Approximate values from a learned model for materials that may not exist (not simulated directly):

Compound & Space group & System & Method & Remark & Result \\
\hline
Ag$_{2}$CdSnSe$_{2}$S$_{2}$ & Fmm2 & F-on-Se substitution, under the most favorable growth conditions for the defect & ML-r²SCAN+rVV10 with HSE06 band edges & further charges may be stable & formation energy (charge 0, Fermi level at VBM) 1.5 eV \\
LaIr$_{2}$Zn$_{2}$ & I4/mmm & - & ML-DFT-r2SCAN & - & elastic constant C$_{13}$ 117 GPa \\
La$_{2}$MgO$_{2}$Te$_{2}$ & Cmc2$_{1}$ & - & ML-r²SCAN+rVV10 & - & magnetic moment per atom 0.00 μB per atom \\
Ti3AgZn4 & Pmmm & - & ML-DFT-r2SCAN & - & transverse contraction ratio 0.32 \\
Zn$_{4}$PtAu$_{5}$ & P4/mmm & - & ML-DFT-r2SCAN & - & longitudinal sound velocity 3.4 km/s \\
BaSrTaNbSi4O14 & C2/m & - & ML-r²SCAN+U & - & average acoustic velocity 3.7 km/s \\
LiZnPS4 & Pna21 & - & ML-DFT-r2SCAN & - & highest Γ-point LO phonon wavenumber 587 cm⁻¹ \\
Cd4In2Bi & Cmcm & - & ML-DFT-r2SCAN & - & minimum unscreened plasma frequency 4.6 eV \\
zirconium monogermanide & Cmcm & neutral Ge vacancy defect, germanium chemical potential at its upper limit & ML-DFT-r2SCAN & - & formation energy without structural relaxation 2.5 eV \\
C$_{2}$Te$_{2}$Se & R$\bar{3}$m & at T = 300 K & ML-r²SCAN+rVV10 & - & median τ of heat-carrying phonons 14 ps \\
Na$_{6}$U$_{2}$Mo$_{4}$O$_{21}$ & P$\bar{1}$ & - & ML-DFT-r2SCAN & - & E 49 GPa \\
Rb$_{2}$Zn$_{3}$O$_{4}$ & C2/c & - & ML-r²SCAN+U & - & estimated dE_g^dir/d ln V -2.8 eV \\
CsAuThSe$_{3}$ & Cmcm & - & ML-r²SCAN+rVV10 shifted to the HSE06 gap & - & estimated onset energy in excess of the band gap E$_{g}$ 0.25 eV \\
Ca$_{2}$SnTe$_{3}$ & P$\bar{3}$m1 & at T = 300 K & ML-r²SCAN+rVV10 & - & heat-capacity-weighted anharmonic linewidth (% of frequency) 2.9 \\
C$_{11}$H$_{9}$Cl$_{2}$N$_{3}$O$_{5}$ & P$\bar{1}$ & - & ML-r²SCAN + spin-orbit coupling & - & band gap E$_{g}$ including spin-orbit coupling (r2SCAN) 2.3 eV \\
CsSbS$_{4}$ & C2/m & - & ML-DFT-r2SCAN & - & band center of the strongest IR absorption 198 cm⁻¹ \\